Q: What does ML-r2SCAN give for a film of Hf$_{5}$Ga$_{3}$ on AlAs(001)?
A: The interface energy per unit area is 0.3 J m⁻².

Task: estimate the ML-r2SCAN result for a film of La$_{3}$In on BP(001).
Answer: interface energy per unit area -0.8 J m⁻²

Task: estimate the ML-r2SCAN result for a film of La$_{3}$Sn$_{7}$ on AlGaN$_{2}$(0001).
Answer: interface energy per unit area 0.9 J m⁻²

Task: estimate the ML-r2SCAN result for ZrGe2 on InAlAs2(110).
Answer: interface energy per unit area 0.6 J m⁻²

Task: estimate the ML-r2SCAN result for TiCo2 on c-BN(110).
Answer: interface energy per unit area 3.3 J m⁻²

Q: What does ML-r2SCAN give for a film of Y$_{3}$Si$_{5}$ on CdZnTe$_{2}$(110)?
A: The interface energy per unit area is 0.0 J m⁻².

Q: What does ML-r2SCAN give for a film of Nb$_{4}$N$_{5}$ on β-Ga$_{2}$O$_{3}$(100)?
A: The interface energy per unit area is 0.4 J m⁻².

Q: What does ML-r2SCAN give for a film of ScIn$_{3}$ on Si(110)?
A: The interface energy per unit area is 0.7 J m⁻².

Q: What does ML-r2SCAN give for a film of YIn$_{3}$ on diamond(111)?
A: The interface energy per unit area is 3.1 J m⁻².

Task: estimate the ML-r2SCAN result for a film of HfSi$_{2}$ on ZnO(0001).
Answer: interface energy per unit area -3.1 J m⁻²

Task: estimate the ML-r2SCAN result for WB2 on AlP(001).
Answer: interface energy per unit area 1.8 J m⁻²

Task: estimate the ML-r2SCAN result for a film of Zr$_{5}$Si$_{3}$ on β-Ga$_{2}$O$_{3}$(001).
Answer: interface energy per unit area -2.0 J m⁻²

Task: estimate the ML-r2SCAN result for a film of Zr$_{3}$In on c-BN(001).
Answer: interface energy per unit area 2.0 J m⁻²

Q: What does ML-r2SCAN give for a film of Sc on c-BN(110)?
A: The interface energy per unit area is 0.3 J m⁻².

Q: What does ML-r2SCAN give for a film of Y$_{3}$Au$_{2}$ on SiGe(110)?
A: The interface energy per unit area is -0.7 J m⁻².

Q: What does ML-r2SCAN give for a film of RuB$_{2}$ on c-BN(001)?
A: The interface energy per unit area is 4.2 J m⁻².

Q: What does ML-r2SCAN give for ErS on AlGaN2(0001)?
A: The interface energy per unit area is 0.4 J m⁻².

Task: estimate the ML-r2SCAN result for NiGe on 4H-SiC(000-1).
Answer: interface energy per unit area 1.7 J m⁻²

Q: What does ML-r2SCAN give for a film of HfRu on Si(001), with Li segregated at the interface?
A: The interface energy per unit area is 0.8 J m⁻².

Q: What does ML-r2SCAN give for RhIn on SiGe(110)?
A: The interface energy per unit area is 0.2 J m⁻².

Task: estimate the ML-r2SCAN result for a film of ErAu on InGaAs$_{2}$(110).
Answer: interface energy per unit area -0.3 J m⁻²

Task: estimate the ML-r2SCAN result for a film of TiAl$_{2}$ on ZnO(0001).
Answer: interface energy per unit area -3.2 J m⁻²

Q: What does ML-r2SCAN give for a film of Hf$_{5}$Sn$_{3}$ on O-terminated diamond(001)?
A: The interface energy per unit area is -4.8 J m⁻².

Q: What does ML-r2SCAN give for a film of ErSi on β-Ga$_{2}$O$_{3}$(001)?
A: The interface energy per unit area is -3.5 J m⁻².